Estimates, from a fitted model

For each compound: ML-estimated band gap energy [electron-volts]; ML-estimated tensile modulus [GPa]
RbLa₃S₅ is 2.9 64
TiZnAsSb₂ is 0.37 104
Ba₃AsN is 1.1 42.2
MgSnP₂ is 1.9 74
Cs₀.₉K₀.₁Tl₀.₈₉Cl₃ is 2.5 19.0
Sm₃GaFeBrO₇ is 2.1 135
Gd₂Mo₂O₉ is 3.6 107
TlCsSe₂ is 1.7 23.8